We used a machine-learned model to estimate what the named method would give for every value below; these are not calculations or measurements. Some random noise has been added.

The entry for a substitutional Zn impurity at the Si site next to the Ru interstitial (Zn(Si)–Ru(i)) in zinc-blende SiGe (ordered alloy structure) records the ML-predicted HSE06 hybrid DFT E_b (positive if bound) for neutral defects as 1.66 eV.
The relaxed film-substrate work of separation that ML-predicted r2SCAN meta-GGA assigns to the Zn(0001)/AlF3(11-20) (rhombohedral trifluoride type) stack with 3.6 Al atoms per square nanometre between the layers (remark: not checked against measurements) is 0.4 J/m².
The ML-predicted HSE06 hybrid DFT value of the binding energy (positive if they attract) (between neutral defects) for Auᵢ–Ru_Hf in hafnium silicate (HfSiO₄) (I4₁/amd, #141) is 2.03 eV.
The ML-predicted r2SCAN meta-GGA data give the minimum segregation energy (interface minus semiconductor interior, at the most favourable site) for the Ga_Ge substitutional defect at the boundary between Ge(111) and a film of Yb3Ge5 (AlB2 type with ordered vacancies) (remark: an idealized interface) as 0.03 eV.
Based on ML-predicted r2SCAN+rVV10, the work of separation (relaxed, with the impurity staying on whichever surface gives the lower energy) for Ru(0001) on Si-ended La2SiO5(010) (X1 oxyorthosilicate type) with B at a coverage of 0.80 ML between them (remark: this method failed a lab check: a work of adhesion's change between two substrates) is estimated at 1.22 J/m².
The ML-predicted r2SCAN+rVV10 number for the separation energy per unit area (after relaxation, impurity kept on the side that minimizes the energy) of the interface between Pd(001) and W-ended W2B(001) (CuAl2 type) containing 2/3 ML of P (remark: this method has passed no lab check, and failed one on pairs that react) is about 3.55 J/m².
Modelling a pair of adjacent defects in ML MoSe2 comprising a vacant Mo site and an adsorbed Ru atom with ML-predicted HSE06 hybrid DFT, one finds that the pair binding energy (neutral charge states, negative if unbound) is 4.8 eV.
Going by ML-predicted r2SCAN meta-GGA, the segregation energy for Ga on a host lattice site in the interfacial region of Zr3In/Si(100) (remark: an idealized interface) should be -1.3 eV.
The table lists the ML-predicted r2SCAN+rVV10 relaxed work of separation (impurity left on the energetically preferred surface) for a film of Os(0001) on PbF2(110) (fluorite type) with 3.1e14 atoms/cm² of C at the interface (remark: this method failed a lab check: a work of adhesion's change between two substrates) as 0.5 J/m².
Property: complex binding energy for neutral pair from neutral constituents (positive = bound); system: the Se-vacancy pair (SeN–VN) in h-boron nitride (P63/mmc); ML-predicted HSE06 hybrid DFT value: about 3.5 eV.
The ML-predicted HSE06 hybrid DFT number for the association energy (neutral defects, isolated defects minus complex) of the (Mn$_{\mathrm{Si}}$–Li$_{\mathrm{i}}$) defect complex in zinc-blende Si$_{0.5}$Ge$_{0.5}$ (an ordered alloy) is 1.4 eV.
For W-ended W2B(001) (CuAl2 type) covered first with O at an areal density of 13.0 nm^-2 and then with Pd(001) (remark: this method has passed no lab check, and failed one on pairs that react), we find the ML-predicted r2SCAN+rVV10 relaxed separation energy per unit area to be 1.44 J/m².
Entry for Nb(110) on TiN(110) (rock salt type) with Cl at a dose of 9.1e14 cm^-2 trapped beneath the film (remark: not checked against measurements): ML-predicted r2SCAN meta-GGA impurity-modified work of separation = about 0.56 J/m².
If you need the relaxed interfacial work of separation for B-ended MgB2(10-14) (aluminium diboride type) coated with Cu(111), with O at an areal density of 9.7 nm^-2 at the boundary (remark: not checked against measurements), ML-predicted r2SCAN meta-GGA gives 0.6 J/m².
